- β-gallia-structured Ga2O3 (010) covered by W (110): ML-r2SCAN+rVV10 (remark: this method failed a lab check) contact angle (CA) 105 degrees
- ScHfVCo (space group #99): ML-r²SCAN lowest plasmon energy 15.1 eV